These calculated values have been blurred a little, so none is exact

monoclinic HfO2, nearest-neighbour configuration of one C atom in place of a host O atom and an extra H atom between lattice sites by approximate HSE06 -> binding energy of the neutral pair 4.42 eV
silicon, interstitial Ni atom adjacent to a single Al atom replacing Si by approximate HSE06 -> charge-neutral pair binding energy 0.99 eV
3C-SiC [F-43m], B_Si-N_C complex by approximate HSE06 -> binding energy with the Fermi level at the conduction band's bottom 1 eV